Machine-learning estimates for materials that may not exist (not simulated directly):

We ran ML-r2SCAN+rVV10 with HSE06 band edges on 1L ZrS2 supported on PtTe (remark: this method failed a lab check) and found that its n-type Schottky barrier is 0.29 eV.

We ran ML-r2SCAN+rVV10 with HSE06 band edges on 1L BiOCl supported on ZrSiSe (remark: this method failed a lab check) and found that its n-type Schottky barrier is 0.22 eV.

We ran ML-r2SCAN+rVV10 with HSE06 band edges on 1L ZrSe2 supported on Ir(100) (remark: this method failed a lab check) and found that its n-type Schottky barrier is 0.50 eV.

When 1L MoSSe (Se side down) supported on IrTe2 is calculated with ML-r2SCAN+rVV10 with HSE06 band edges (remark: this method failed a lab check), the n-type Schottky barrier is 1.16 eV.

We ran ML-r2SCAN+rVV10 with HSE06 band edges on 1L BiOCl supported on HfN(100) (remark: this method failed a lab check) and found that its n-type Schottky barrier is -0.78 eV.

When monolayer WSSe (S side down) on Ti3C2Cl2 is calculated with ML-r2SCAN+rVV10 with HSE06 band edges (remark: this method failed a lab check), the n-type Schottky barrier is 0.62 eV.

We ran ML-r2SCAN+rVV10 with HSE06 band edges on 1L SnSe2 supported on Mg(0001) (remark: this method failed a lab check) and found that its n-type Schottky barrier is 0.09 eV.

When 1L h-BN supported on Pd(111) is calculated with ML-r2SCAN+rVV10 with HSE06 band edges (remark: this method failed a lab check), the n-type Schottky barrier is 3.26 eV.